Estimated by a model fitted to DFT

At the ML-estimated r2SCAN+rVV10 level, the fcc Rh(111)/cubic Laves phase HfMo₂(111) interface shows an interface separation energy of 6.02 J/m^2.
According to ML-estimated r2SCAN+rVV10, Pnma Nb2C(100) on I41/a SrMoO4(101) (remark: this method failed a lab check: work of separation) has an interface separation energy of 1.85 J/m^2.